Estimates, from a fitted model

# ML-estimated band gap [eV]; ML-estimated shear modulus μ [GPa]; ML-estimated Debye temperature Θ_D [K]
HoCr0.55Fe0.45O3: 1.9 90 480
As2H10C9O: 3.0 4.0 220
Cs5Ga2Gd3GeS12: 3.3 15 190
Si0.92Zn0.08 (Fd-3m): 1.0 57 560
K10Zn4As4S17: 2.8 10 220
CuTcBr4: 1.6 8 140
SmKGeS4: 3.1 15 220
Cs2SnI3Cl3: 2.0 5.3 110